Estimated by a model fitted to DFT

crystal & symmetry & case & functional & result \\
\hline
monoclinic HfO2 & - & Nb_Hf-Fe_i pair & ML-HSE06 & binding energy (positive if they attract) (Fermi level at mid-gap) -0.13 eV \\
zinc-blende GaAs & - & Mg at a site normally held by Ga immediately neighbouring C substituting for Ga & surrogate HSE06 & binding energy for E_F pinned at mid-gap 0.52 eV \\
wurtzite AlN & - & complex of Ga substituting for Al and Si replacing a N atom & surrogate HSE06 & binding energy of the +3 complex 0.73 eV \\
quartz (SiO2) & P3221 & Na on Si's site next to interstitial Li & ML-predicted HSE06 & binding energy of the neutral pair 7.71 eV \\
wurtzite GaN & - & nearest-neighbour pair of the Ga monovacancy and interstitial Cr & ML-predicted HSE06 & binding energy of the -2 complex 3.91 eV \\
germanium & - & interstitial fluorine beside nitrogen at a germanium site & ML-predicted HSE06 & binding energy of the neutral pair 1.43 eV \\
4H-SiC & P63mc & substitutional Ga on the C sublattice paired with N at a C site & ML-estimated HSE06 & binding energy (attraction positive) for Ga_C(-1) + N_C(+1) → Ga_C–N_C(0) 0.72 eV \\
wurtzite ZnO & P63mc & 1NN complex of substitutional Sb on the Zn site with Ga substituting for Zn & estimated HSE06 & E_B (neutral) -0.4 eV \\
molybdenite (MoS2) & P63/mmc & complex of In on the Mo sublattice and one Se atom in place of a host S atom at nearest-neighbour separation & ML-predicted HSE06 & binding energy associated with In_Mo(-2) + Se_S(0) → In_Mo–Se_S(-2) -0.04 eV \\
θ-Al2O3 & - & 1NN complex of a single Ni interstitial with an interstitial Cr atom & estimated HSE06 & fixed-charge binding energy (q = +2) -0.09 eV \\
zinc-blende InP & F-43m & complex of N on the P site and Sn substituting for In & ML-estimated HSE06 & binding energy for N_P(0) + Sn_In(+1) + e⁻ → N_P–Sn_In(0) 0 eV \\
Si-I & - & Co_i-Si_i pair & surrogate HSE06 & stabilization energy of the pair in Co_i(0) + Si_i(0) → Co_i–Si_i(0) 1.56 eV \\
bixbyite In2O3 & - & Hf on In's site next to a vacancy of In & estimated HSE06 & association energy for Hf_In(+1) + v_In(+1) → Hf_In–v_In(+2) 0.15 eV \\
bulk 2H-WSe2 & - & Ga_W-N_Se pair & estimated HSE06 & binding energy for all-neutral constituents 0.29 eV \\
rutile SnO2 & P42/mnm & Li_Sn substitutional defect in the first coordination shell of Ga substituting for Sn & surrogate HSE06 & binding energy of the -1 complex 0.83 eV \\
zinc-blende ZnS & - & one Na atom in place of a host Zn atom immediately neighbouring the Li-on-Zn substitution & estimated HSE06 & binding energy (positive if they attract) (Li_Zn(-1) + Na_Zn(-1) + h⁺ → Li_Zn–Na_Zn(-1)) 0.01 eV \\